Estimates, from a fitted model

For each compound: ML-estimated band gap [eV]; ML-estimated bulk modulus [gigapascals]; ML-estimated enthalpy of formation [eV/atom]; ML-estimated polycrystalline shear modulus [GPa]
PrNb7O19: 3.44 180 -2.96 52
Cs0.7Li0.3NbWO6: 3.41 80 -2.53 46.9
Te0.99Se0.01: 0.35 19 -0.02 16.4
Cd3As1.9P0.1: 0.20 56 -0.13 20.4
K4Te3PdO (No. 4): 1.06 20 -1.02 9.4
FCl: 3.67 7.7 -0.50 4.94
ZnW0.71Mo0.29O4: 3.32 130 -2.07 46.4
CaZnSeO: 3.46 70 -2.05 31.2
HfF3.98Cl0.02: 8.80 100 -4.02 57
Fe2W0.8S0.2O6 (No. 60): 1.94 180 -1.86 71
Ta2CrBr2O11: 2.68 40 -1.66 25.1
Cr2H2O7: 2.39 20 -1.39 12.1
LiCaAs: 1.79 46 -1.16 39.1
BaIrSe3: 0.70 55 -1.02 20.3
double perovskite Ca2LaO6Ta: 4.61 140 -3.47 70
ZnCu2SiS3.6Se0.4: 2.91 90 -0.70 34.6
CdSn0.96Ti0.04O3: 3.34 170 -1.76 63
Sb0.08Ga0.92N: 2.87 180 -0.62 104
Hg3GaSe4Cl: 1.92 34 -0.51 14.7
Rb4Eu4Mo6P2O27: 1.88 53 -2.59 27.1
TiFe1.54Co0.46Si: 0.20 210 -0.59 135
GaP0.966Sb0.034: 2.14 90 -0.50 54
Cu1.81Zn0.19O: 2.09 110 -0.64 16.6
ZnC2(SSb)2: 1.77 22 0.10 10.3